ML-DFT (r2SCAN) predicts that TiHfRhAg (Pmmm) has an elastic constant (C12) of 135 GPa.
ML-DFT (r2SCAN) predicts that Ga₃CdF₈ (R3̄m) has an elastic constant (C12) of 42 GPa.
ML-r2SCAN+rVV10 and r2SCAN gives Ag2MgSiS4 (P-1) an elastic constant (C12) of 47 GPa.
ML-DFT (r2SCAN) predicts that Na2ZnSn (Cmcm) has an elastic constant (C12) of 9 GPa.
ML-DFT (r2SCAN) predicts that BaAu₂Al₂ (I4/mmm) has an elastic constant (C12) of 35 GPa.
ML-DFT (r2SCAN) predicts that Ni₃FeB₄ (Pmm2) has an elastic constant (C12) of 191 GPa.
ML-DFT (r2SCAN) gives LaCu₇O₁₂ (Im3̄) an elastic constant (C12) of 141 GPa.
ML-DFT (r2SCAN) predicts that ZrMn₁₂NbN₁₁ (P4/nmm) has an elastic constant (C12) of 97 GPa.
ML-DFT (r2SCAN) predicts that Sr₁₁Ir₁₀O₃₃ (P1̄) has an elastic constant (C12) of 110 GPa.
ML-DFT (r2SCAN) predicts that TiMo₂N₂ (R3̄m) has an elastic constant (C12) of 204 GPa.
ML-DFT (r2SCAN) predicts that Sc₆CP₂Se₃ (P6/mmm) has an elastic constant (C12) of 52 GPa.
ML-DFT (r2SCAN) gives Na₆Mg₂(CO₃)₄(MoO₄) (Fd3̄) an elastic constant (C12) of 34 GPa.
ML-DFT (r2SCAN) gives ZrAl₂Si (I4̄m2) an elastic constant (C12) of 94 GPa.
ML-DFT (r2SCAN) gives YMg11Pt (C2/m) an elastic constant (C12) of 28 GPa.
ML-r2SCAN+rVV10 predicts that NH₄Sc(CO₃)(OH)₂ (Pnma) has an elastic constant (C12) of 29 GPa.
ML-r2SCAN+rVV10 gives Ca₂In₂S₅ (P3̄m1) an elastic constant (C12) of 36 GPa.
ML-DFT (r2SCAN) predicts that Fe8CoNi7 (P-4) has an elastic constant (C12) of 152 GPa.
ML-DFT (r2SCAN) gives ZnAl2SiO3N2 (P212121) an elastic constant (C12) of 120 GPa.
ML-DFT (r2SCAN) gives RhNbCrMn (P4mm) an elastic constant (C12) of 112 GPa.
ML-DFT (r2SCAN) predicts that bismuth monoxide (Pmc2₁) has an elastic constant (C12) of 27 GPa.
ML-DFT (r2SCAN) gives Rb₆Zn₂Cu₄O₉ (P1̄) an elastic constant (C12) of 33 GPa.
ML-r2SCAN+rVV10 and r2SCAN predicts that Ba₂YAlS₅ (Cmc2₁) has an elastic constant (C12) of 29 GPa.
ML-r2SCAN+rVV10 gives O18H18N2 (P-1) an elastic constant (C12) of 16 GPa.
ML-DFT (r2SCAN) gives ThGa₂Ag₁₅Pt₂₄ (Amm2) an elastic constant (C12) of 150 GPa.